- MgNi20N2B6 (Fm-3m), (111) slab: ML-RPBE OH adsorption energy (RPBE) -0.41 eV
- GdHfCu4Si4 (P4/mmm), (112) slab: ML-DFT-r2SCAN work function Φ 4.47 eV
- barium stannate/K0.5Ag0.5Ta0.75Sb0.25O3 interface, strained to KTaO3 (001): an ML model of a dielectric-dependent hybrid+SOC (remark: this method failed a lab check) hole barrier from BaSnO3 into K0.5Ag0.5Ta0.75Sb0.25O3 -0.43 eV
- Sr2ScAlO5 (Ima2), at 300 K: ML-DFT-r2SCAN κ_lat without phonon-isotope scattering 2.96 W m-1 K-1
- In0.375Ga0.625As0.8125Sb0.1875/In0.8125Al0.1875As interface, strained to GaSb (001): ML-HSE06+SOC (remark: this method failed a lab check) electron barrier from In0.375Ga0.625As0.8125Sb0.1875 into In0.8125Al0.1875As 0.12 eV
- C15H13NO7S (P-1): ML-r2SCAN and HSE06 static dielectric constant κ 4.15
- Na2SrZr2Se6 (C2/m): ML-DFT-HSE06 predicted bandgap energy 1.90 eV
- Ga2Te3 (Cc), substitutional Zn impurity at the Ga site, in the growth that favours it most: ML-r2SCAN+rVV10 with HSE06 band edges (remark: further charges may be stable) ΔHf (EF = E_VBM + Eg/2) 0.07 eV
- Cu2ZrBeTe2 (C2/m): ML-DD-RSH-CAM with spin-orbit coupling predicted bandgap energy 0.32 eV
- PbZn31S32 (P-43m): ML-r2SCAN+rVV10 (remark: without LO-TO splitting) highest optical phonon frequency at Γ 343 1/cm
- LaZr2P3 (P-3m1), (01-13) slab: ML-DFT-r2SCAN surface energy γ 1.02 J m-2
- non-crystalline In2O3–ZnO–Ga2O3 (41.3 mol% In2O3, 41.3 mol% ZnO, 17.5 mol% Ga2O3): ML-r2SCAN+rVV10 (remark: a learned potential made the glass) mass density (ρ) 6.27 g/cm³
- PtCd3 (P63/mmc): ML-DFT-r2SCAN rigidity modulus 28.4 GPa
- Sr4GeS5 (I4): ML-DFT-r2SCAN (remark: without LO-TO splitting) highest optical phonon frequency at Γ 255 1/cm
- non-crystalline Zr0.87Sr0.13O0.896N0.649: ML-r2SCAN+rVV10 (remark: a learned potential made the glass) formation energy -2.75 eV per atom
- Mg(OH)F (P212121), (101) surface: ML-DFT-r2SCAN surface energy γ 0.76 J m-2
- SmCo9Ga4 (I4/mcm), (110) slab: ML-BEEF-vdW, on RPBE's structures ΔE_ads of S* (DFT, BEEF-vdW) -2.47 eV
- nickel germanide/O-terminated diamond(111) stack: ML-r2SCAN with HSE06 band edges (remark: this method failed a lab check) electron injection barrier 4.05 eV
- LaPd2Au (P63/mmc), (10-13) slab: an ML model of the study of adsorption in HSE06+D4 (starting from r2SCAN's structures) adsorption energy ΔE_S calculated with HSE06+D4 -2.32 eV
- CaCuIn (Immm): ML-DFT-r2SCAN αV/3 at room temperature 18.0 10⁻⁶/K
- non-crystalline (SiO2)0.734(B2O3)0.12(Y2O3)0.089(La2O3)0.057: ML-DFT-r2SCAN (remark: a learned potential made the glass) static k value 7.08
- niobium diselenide/single-layer hafnium diselenide junction: ML-r2SCAN+rVV10 energy per unit area to separate the interface into unrelaxed slabs 0.26 J m-2
- gallium arsenide/In0.5Al0.5As0.625P0.375 interface, strained to InP (001): ML-HSE06+SOC (remark: this method failed a lab check) hole barrier from GaAs into In0.5Al0.5As0.625P0.375 0.54 eV
- Rb14Ag8Ru7F43 (C2/m): ML-DFT-r2SCAN electron effective mass 25.9 m_e